Crystal, Space group, Theory, Result
YbCa2Bi2, P-3m1, ML-r2SCAN+rVV10 and r2SCAN, h⁺ polaron binding energy 49 meV
O7Ra2Sb2, C2/m, ML-r2SCAN meta-GGA, predicted rate of change of the minimum vertical gap with the natural logarithm of volume -3.21 eV